At the ML-r²SCAN level, Sr3SnTi2O9 (space group R-3m) shows a Debye temp. of 628 K.
According to ML-r²SCAN, PrMo2O6(IO3) (space group Pbcm) (remark: 4f levels left out) has a predicted minimum vertical band gap in the presence of SOC of 2.72 eV.
According to ML-r²SCAN, ordered FeTe1.5Se0.25S0.25 (space group R3m) has an elastic constant C12 of 25 GPa.
According to ML-r2SCAN+rVV10 shifted to the HSE06 gap, Sr2YbSbCl3 (space group P4/mmm) has a static electronic birefringence of 0.171.
According to ML-HSE06, ordered HgSe0.5S0.5 (space group P3m1) has a reflectance R (hν < E_g) of 0.252.
At the ML-r2SCAN+rVV10 level, NbXeF7 (space group P21/c) shows an energy offset between the first and second valence bands of 0.002 eV.
According to ML-r2SCAN+rVV10, CaMg3As8 (space group P41212) has a mean phonon frequency of 176 cm^-1.
According to ML-r2SCAN+rVV10, CaLaAsTe (space group R3m) (at 300 K) has a κ_ph with boundary scattering for 100 nm grains of 4.07 W/m·K.